Machine-learning estimates for real and hypothetical materials (not first-principles results)

amorphous Zr0.6Ta0.29Si0.11Ox by ML-DFT-r2SCAN (remark: a learned potential made the glass) => DC dielectric constant 19.2
amorphous Ta0.44La0.41Al0.15Ox by ML-DFT-r2SCAN (remark: a learned potential made the glass) => DC dielectric constant 19.5
amorphous Si66Hf27Ge7 oxide by ML-DFT-r2SCAN (remark: a learned potential made the glass) => DC dielectric constant 6.20
amorphous La0.53Ta0.47Ox by ML-DFT-r2SCAN (remark: a learned potential made the glass) => DC dielectric constant 21.3
amorphous Hf0.83Sc0.12Si0.05Ox by ML-DFT-r2SCAN (remark: a learned potential made the glass) => DC dielectric constant 18.4
amorphous Si0.45Zn0.36B0.19Ox by ML-DFT-r2SCAN (remark: a learned potential made the glass) => DC dielectric constant 6.22
amorphous Al0.6Nb0.4Ox by ML-DFT-r2SCAN (remark: a learned potential made the glass) => DC dielectric constant 13.7
amorphous zirconium hafnium aluminum magnesium oxynitride (Zr0.3Hf0.28Al0.27Mg0.15O1.493N0.148) by ML-DFT-r2SCAN (remark: a learned potential made the glass) => DC dielectric constant 17.5
amorphous Nb0.79Si0.21Ox by ML-DFT-r2SCAN (remark: a learned potential made the glass) => DC dielectric constant 16.9
amorphous As0.33Te0.25Ge0.22Se0.2 by ML-DFT-r2SCAN (remark: a learned potential made the glass) => DC dielectric constant 15.9
amorphous Ti0.42Sr0.24Mg0.2Hf0.14Ox by ML-DFT-r2SCAN (remark: a learned potential made the glass) => DC dielectric constant 17.4
amorphous Si53C21H20O6 at 2.457 g/cm³ by ML-DFT-r2SCAN (remark: a learned potential made the glass) => DC dielectric constant 12.2
amorphous magnesium germanium lead lanthanum oxynitride (Mg0.46Ge0.3Pb0.19La0.05O0.69N0.423) by ML-DFT-r2SCAN (remark: a learned potential made the glass) => DC dielectric constant 14.6
amorphous Sn0.45Te0.23As0.17Se0.15 by ML-DFT-r2SCAN (remark: a learned potential made the glass) => DC dielectric constant 35.7
amorphous Si75Zr17Fe8 oxide by ML-DFT-r2SCAN (remark: a learned potential made the glass) => DC dielectric constant 5.58
Al26.3Zr15.5Sc1.3O25.6N31.3 glass by ML-DFT-r2SCAN (remark: a learned potential made the glass) => DC dielectric constant 17.0
amorphous Se0.83P0.09Ge0.08 by ML-DFT-r2SCAN (remark: a learned potential made the glass) => DC dielectric constant 8.8
amorphous phosphorus silicon oxynitride (P0.88Si0.12O2.026N0.276) by ML-DFT-r2SCAN (remark: a learned potential made the glass) => DC dielectric constant 4.98
amorphous Zr0.32Al0.32Ti0.32B0.04Ox by ML-DFT-r2SCAN (remark: a learned potential made the glass) => DC dielectric constant 18.7
amorphous Co0.45Te0.31Sb0.24 by ML-DFT-r2SCAN (remark: a learned potential made the glass) => DC dielectric constant 22.9
amorphous B63Si20Zr17 oxide by ML-DFT-r2SCAN (remark: a learned potential made the glass) => DC dielectric constant 5.58
amorphous Si0.81W0.19Ox by ML-DFT-r2SCAN (remark: a learned potential made the glass) => DC dielectric constant 4.70
amorphous Hf86Sr14 oxide by ML-DFT-r2SCAN (remark: a learned potential made the glass) => DC dielectric constant 17.8
amorphous zirconium hafnium lanthanum oxynitride (Zr0.66Hf0.2La0.14O1.526N0.269) by ML-DFT-r2SCAN (remark: a learned potential made the glass) => DC dielectric constant 24.9
amorphous Sc0.77Zr0.23Ox by ML-DFT-r2SCAN (remark: a learned potential made the glass) => DC dielectric constant 21.6
amorphous S0.67Al0.13Te0.13Sb0.07 by ML-DFT-r2SCAN (remark: a learned potential made the glass) => DC dielectric constant 12.3
amorphous Al60Mo28Si12 oxide by ML-DFT-r2SCAN (remark: a learned potential made the glass) => DC dielectric constant 9.0
amorphous Si72Ba20P8 oxide by ML-DFT-r2SCAN (remark: a learned potential made the glass) => DC dielectric constant 6.29
amorphous Al0.41Ga0.4Si0.19Ox by ML-DFT-r2SCAN (remark: a learned potential made the glass) => DC dielectric constant 8.5
amorphous S0.46As0.36Ge0.18 by ML-DFT-r2SCAN (remark: a learned potential made the glass) => DC dielectric constant 9.4
amorphous BCNH (atomic ratio B:C:N:H = 28:22:38:12, ρ = 3.148 g/cm³) by ML-DFT-r2SCAN (remark: a learned potential made the glass) => DC dielectric constant 8.0
amorphous S65Pb21Zn14 oxide by ML-DFT-r2SCAN (remark: a learned potential made the glass) => DC dielectric constant 9.3